Estimates, from a fitted model

For each compound: ML-estimated bulk modulus [GPa]; ML-estimated hardness [GPa]; ML-estimated melting point T_m [K]
AlAgMoS4 is 55 3.33 1242
NaAg3(RhO3)2 is 110 4.16 1112
HfMoO4 is 207 12.0 2078
Ru4ScGe12 is 137 6.9 1391
Sc2TeO6 [P4_2/mnm] is 187 9.2 2166
ordered SnTe0.8Se0.2 is 40.7 0.70 1011
K1.07Na0.93MgC2O6 is 56 3.05 1044
Mg0.89Zn0.11WO4 is 153 8.1 1583
Na0.1Ni0.9F2 is 104 3.39 1412
H2W is 192 8.7 1117
Mo2GeN is 248 8.6 1744
Ca(TeO3)2 [Cmcm] is 84 5.8 1340
PtAs2O6 is 171 9.4 1238
Pr3Ca2 is 23.1 0.80 1030
GdSbO4 is 147 6.8 2047
Cl3OAs is 9.3 0.98 288